Estimates from a network trained on simulations:

[ML-r2SCAN+rVV10] monoclinic HfS3(001)/hexagonal HfB2(10-11) interface (remark: this method failed a lab check): work of interfacial separation = 1.29 J/m^2